Estimates for ideal, clean interfaces

ZrGe(001)/BaCu2S2(100) interface by ML-estimated r2SCAN+rVV10 (remark: this method failed a lab check: work of separation) → work of separation (WoS) 2.04 J m-2
NiS(11-20)/B13C2(01-15) interface by ML-estimated r2SCAN+rVV10 → work of separation (WoS) 2.6 J m-2
LaRh(111)/TiAl(110) interface by ML-estimated r2SCAN+rVV10 → work of separation (WoS) 2.8 J m-2
ScPt(110)/YB2(11-20) interface by ML-estimated r2SCAN+rVV10 → work of separation (WoS) 2.59 J m-2
CuAu3(111)/TaN(10-10) (P-6m2) interface by ML-estimated r2SCAN+rVV10 → work of separation (WoS) 1.24 J m-2
Ti2N(110)/B13C2(01-12) interface by ML-estimated r2SCAN+rVV10 → work of separation (WoS) 4.83 J m-2
P63/mmc Mg(10-11) on Cmcm YGe3(001) by ML-estimated r2SCAN+rVV10 → work of separation (WoS) 1.57 J m-2
ErMg(111)/CoSn2(110) interface by ML-estimated r2SCAN+rVV10 → work of separation (WoS) 3.17 J m-2
Rh(110)/Ag3AsS4(010) interface by ML-estimated r2SCAN+rVV10 (remark: this method failed a lab check: work of separation) → work of separation (WoS) 2.54 J m-2
PrH2(110)/LaSF(001) interface by ML-estimated r2SCAN+rVV10 (remark: this method failed a lab check: work of separation) → work of separation (WoS) 0.93 J m-2
P63/mmc Dy(10-11) on P4/nmm BaHI(001) by ML-estimated r2SCAN+rVV10 (remark: this method failed a lab check: work of separation) → work of separation (WoS) 0.53 J m-2
Zr2Si(001)/CoF2(100) interface by ML-estimated r2SCAN+rVV10 (remark: this method failed a lab check: work of separation) → work of separation (WoS) 2.68 J m-2